Values estimated by a neural network for possibly hypothetical materials

TmO(TaO4) (P212121) was studied in ML-r2SCAN, where its ΔE_f equals -3.07 eV/atom.